Estimated by a model fitted to DFT

Task: estimate the ML-r2SCAN+rVV10 result for the TbHg(111)/TmNiSb(100) interface (remark: this method failed a lab check: work of separation).
Answer: separation work 2.38 J/m^2

Q: What does ML-r2SCAN+rVV10 give for the In<sub>4</sub>Se<sub>3</sub>(010)/BaWO<sub>4</sub>(001) interface?
A: The separation work is 0.24 J/m^2.

Q: What does ML-r2SCAN+rVV10 give for the Ti(0001)/ScSb(100) interface?
A: The separation work is 2.61 J/m^2.

Task: estimate the ML-r2SCAN+rVV10 result for the Ti<sub>2</sub>GaC(10-10)/V(110) interface.
Answer: separation work 3.06 J/m^2

Q: What does ML-r2SCAN+rVV10 give for the hexagonal BN(0001)/BiCuS<sub>2</sub>(001) interface?
A: The separation work is 0.32 J/m^2.

Q: What does ML-r2SCAN+rVV10 give for Cmcm ZrSi2(021) on Fm-3m Co2MnSn(111)?
A: The separation work is 4.13 J/m^2.

Task: estimate the ML-r2SCAN+rVV10 result for the CaTi<sub>2</sub>O<sub>4</sub>(021)/CdAs<sub>2</sub>(110) interface (remark: this method failed a lab check: work of separation).
Answer: separation work 1.86 J/m^2

Task: estimate the ML-r2SCAN+rVV10 result for the tetragonal YSi<sub>2</sub>(001)/Hf(10-11) interface.
Answer: separation work 3.77 J/m^2

Q: What does ML-r2SCAN+rVV10 give for I4/mmm TiH2(112) on P63/mmc Mo2GaC(0001)?
A: The separation work is 3.43 J/m^2.

Task: estimate the ML-r2SCAN+rVV10 result for the Re(10-10)/hexagonal GaN(11-20) interface (remark: this method failed a lab check: work of separation).
Answer: separation work 2.82 J/m^2

Task: estimate the ML-r2SCAN+rVV10 result for the Co<sub>2</sub>Al<sub>9</sub>(001)/MgRh<sub>2</sub>O<sub>4</sub>(100) interface (remark: this method failed a lab check: work of separation).
Answer: separation work 5.53 J/m^2

Task: estimate the ML-r2SCAN+rVV10 result for the CoAl(110)/HfPdSn(110) interface (remark: this method failed a lab check: work of separation).
Answer: separation work 3.22 J/m^2

Task: estimate the ML-r2SCAN+rVV10 result for the HfSi(110)/MgSiN<sub>2</sub>(010) interface (remark: this method failed a lab check: work of separation).
Answer: separation work 1.69 J/m^2

Q: What does ML-r2SCAN+rVV10 give for the CoAl(110)/AlP(110) interface (remark: this method failed a lab check: work of separation)?
A: The separation work is 2.17 J/m^2.

Q: What does ML-r2SCAN+rVV10 give for the AuSn(0001)/Sb<sub>2</sub>Te(0001) interface?
A: The separation work is 1.23 J/m^2.

Task: estimate the ML-r2SCAN+rVV10 result for the NbP(101)/ThRh<sub>3</sub>(100) interface.
Answer: separation work 5.02 J/m^2

Task: estimate the ML-r2SCAN+rVV10 result for F-43m GaAs(111)B on Cmcm BaCu4S3(010).
Answer: separation work 0.86 J/m^2

Q: What does ML-r2SCAN+rVV10 give for Fm-3m Ir2P(110) on Im-3m W(110)?
A: The separation work is 5.27 J/m^2.

Task: estimate the ML-r2SCAN+rVV10 result for the ScPt<sub>3</sub>(110)/MgAu(110) interface.
Answer: separation work 3.31 J/m^2

Task: estimate the ML-r2SCAN+rVV10 result for a film of Fe(110) on Sr-ended cubic perovskite-structured SrMoO<sub>3</sub>(001) (remark: this method has passed no lab check, and failed one on pairs that react).
Answer: ideal work of separation (W<sub>sep</sub>) 1.39 J/m^2

Task: estimate the ML-r2SCAN+rVV10 result for the PtCoO<sub>2</sub>(01-12)/SrTl(110) interface.
Answer: separation work 2.11 J/m^2

Q: What does ML-r2SCAN+rVV10 give for the BeS(110)/RuGe(110) interface?
A: The separation work is 1.16 J/m^2.

Task: estimate the ML-r2SCAN+rVV10 result for a film of In(101) on rutile-structured SnO<sub>2</sub>(101) (remark: this method failed a lab check: a work of adhesion's change between two substrates).
Answer: ideal work of separation (W<sub>sep</sub>) 1.35 J/m^2

Q: What does ML-r2SCAN+rVV10 give for the Nb<sub>2</sub>GaC(10-10)/AgGaTe<sub>2</sub>(101) interface (remark: this method failed a lab check: work of separation)?
A: The separation work is 1.13 J/m^2.

Q: What does ML-r2SCAN+rVV10 give for I-42m Cu2ZnGeSe4(101) on I-42d ZnGeP2(101)?
A: The separation work is 0.94 J/m^2.

Q: What does ML-r2SCAN+rVV10 give for the β-W(111)/fcc Co(110) interface?
A: The separation work is 5.47 J/m^2.

Q: What does ML-r2SCAN+rVV10 give for the SrTl(100)/Ba<sub>2</sub>BiSbO<sub>6</sub>(01-12) interface (remark: this method failed a lab check: work of separation)?
A: The separation work is 0.73 J/m^2.

Q: What does ML-r2SCAN+rVV10 give for C2/m Ni3Sn4(100) on P-4m2 AlInP2(001) [zincblende (100)] (remark: this method failed a lab check: work of separation)?
A: The separation work is 2.07 J/m^2.

Task: estimate the ML-r2SCAN+rVV10 result for the CoPt(100)/TaN(10-10) (P-6m2) interface.
Answer: separation work 2.8 J/m^2

Q: What does ML-r2SCAN+rVV10 give for the LaPd<sub>3</sub>(100)/HfW<sub>2</sub>(100) interface?
A: The separation work is 4.73 J/m^2.

Q: What does ML-r2SCAN+rVV10 give for the LaRu<sub>2</sub>(110)/HgCdTe<sub>2</sub>(112) [zincblende (110)] interface (remark: this method failed a lab check: work of separation)?
A: The separation work is 1.97 J/m^2.

Task: estimate the ML-r2SCAN+rVV10 result for a film of Al(111) on pseudobrookite-structured Ta<sub>3</sub>N<sub>5</sub>(110) (remark: this method failed its lab check).
Answer: ideal work of separation (W<sub>sep</sub>) 1.3 J/m^2